F3Fr2Li in No. 12 by ML-r2SCAN → ε(0) 9.3
Ba2O13Pt6 in No. 12 by ML-r2SCAN+U → hole effective mass 2.62 mₑ
AlBeO6TiYb in No. 148, temperature: 300 by ML-r2SCAN → isotropic average of the lattice thermal conductivity tensor at 300 K without isotopic disorder (phonon Boltzmann equation, r2SCAN meta-GGA) 8.1 W/mK
GaSSbZn in No. 160, migration of the Zn interstitial, ion charge: 2, path: the easiest by ML-r2SCAN+rVV10 on a learned potential's paths → migration energy ΔEm 0.38 eV
rhombohedral CdCN2(11-20)/tetragonal Ga2Te5(101) junction by ML-r2SCAN+rVV10 (remark: this method failed a lab check) → separation work 0.62 J/m^2
Sc3Se6Y in No. 223 by ML-r2SCAN → bulk elastic modulus 67 GPa
AlGa3In4Mg16 in No. 38 by ML-r2SCAN → predicted energy gap 0.00 eV
amorphous Hf76Ni24 oxide by ML-r2SCAN with HSE06's shift (remark: a learned potential made the glass; this method failed a lab check) → predicted Tauc gap energy ET 4.80 eV
BNO6Sr2 in No. 4 by ML-r2SCAN → bulk elastic modulus 56 GPa
In0.6875Al0.0625Ga0.25As/ZnSTe (75% Te) heterojunction grown on GaSb(001) by ML-HSE06 + spin-orbit coupling (remark: this method failed a lab check) → valence band discontinuity ΔEv (positive if higher in In0.6875Al0.0625Ga0.25As) 0.19 eV
Ag2CdGeSe2Te2 in No. 5, (100) facet by an ML model of the study of adsorption in HSE06+D4 (starting from r2SCAN+rVV10's structures) → S* adsorption energy ΔE_ads (hybrid DFT, HSE06+D4) 0.74 eV
Ba2O16Zr7 in No. 117, Ba vacancy (V_Ba) diffusion, ion charge: 2, path: the easiest by ML-r2SCAN on a learned potential's paths → migration energy ΔEm 1.42 eV
As2Cu2Zr in No. 194, (0001) facet by ML-RPBE → H adsorption energy (RPBE) 0.50 eV
AuORb4 in No. 63, neutral Au vacancy (VAu), Au-rich conditions by ML-r2SCAN → defect formation energy 0.64 eV
LaO16Sr7V4 in No. 99 by ML-r2SCAN → bulk elastic modulus 142 GPa
PtZn on GaN(000-1) by ML-r2SCAN → specific interface energy γi 1.45 J/m^2